Estimates for ideal, clean interfaces

NdCd(111) with a ditantalum nitride (0001) overlayer / estimated r2SCAN+rVV10 / work of separation 3.47 J/m2
BaMg2As2(0001) with a tantalum nitride (11-20) (P-6m2) overlayer / estimated r2SCAN+rVV10 (remark: this method failed a lab check: work of separation) / work of separation 2.01 J/m2
AuSn(10-10) with a platinum manganese (001) overlayer / estimated r2SCAN+rVV10 / work of separation 2.44 J/m2
sodium magnesium fluoride (101) with a chrome carbide (001) overlayer / estimated r2SCAN+rVV10 (remark: this method failed a lab check: work of separation) / work of separation 1.01 J/m2
I-4 Ni3P(110) on P-3m1 SrMg2As2(0001) / estimated r2SCAN+rVV10 (remark: this method failed a lab check: work of separation) / work of separation 1.32 J/m2
P63/mmc V2GaC(0001) on Cmcm TiSi2(010) / estimated r2SCAN+rVV10 / work of separation 4.96 J/m2
praseodymium dihydride (111) with an AlTi4N3(0001) overlayer / estimated r2SCAN+rVV10 / work of separation 2.41 J/m2
lithium iodide (111) with a titanium diselenide (0001) overlayer / estimated r2SCAN+rVV10 (remark: this method failed a lab check: work of separation) / work of separation 0.28 J/m2
cubic zirconia(111) with a TaNi2(110) overlayer / estimated r2SCAN+rVV10 (remark: this method failed a lab check: work of separation) / work of separation 1.68 J/m2
Pt3Si(110) with a chromium antimonide (0001) overlayer / estimated r2SCAN+rVV10 / work of separation 3.01 J/m2
palladium(001) bonded to α-MoB-type molybdenum monoboride (110) / estimated r2SCAN+rVV10 (remark: this method has passed no lab check, and failed one on pairs that react) / work of separation 4.16 J/m2
aluminum phosphide (110) with a Zr5Te4(100) overlayer / estimated r2SCAN+rVV10 (remark: this method failed a lab check: work of separation) / work of separation 1 J/m2
zinc silicon arsenide (110) with a ruthenium dioxide (100) overlayer / estimated r2SCAN+rVV10 (remark: this method failed a lab check: work of separation) / work of separation 1.72 J/m2
RbLaS2(10-11) with a strontium(0001) overlayer / estimated r2SCAN+rVV10 (remark: this method failed a lab check: work of separation) / work of separation 0.52 J/m2
Ti2AlN(0001) with a hexagonal niobium nitride (10-11) overlayer / estimated r2SCAN+rVV10 / work of separation 3.96 J/m2
zinc oxide (0001)A with a potassium oxide (110) overlayer / estimated r2SCAN+rVV10 / work of separation 1.5 J/m2